Learned estimates of DFT results (not first-principles results)

[ML-DFT (r2SCAN)] cubic ScCu4V in F-43m, #216, Cu/V site exchange, charge: 0: energy to exchange two nearby atoms = 0.2 eV
[ML-r²SCAN+rVV10] triclinic TeS in P1, #1, S_Te + Te_S antisite pair, charge: 0: energy to exchange two nearby atoms = 0.0 eV
[ML-r²SCAN+rVV10] ThSb3 in C2, Th and Sb on each other's sites, charge: 0: energy to exchange two nearby atoms = 2.1 eV
[ML-r²SCAN+rVV10] cubic MgBe3Se4 in P-43m, #215, Be_Mg + Mg_Be antisite pair, charge: 0: energy to exchange two nearby atoms = -0.3 eV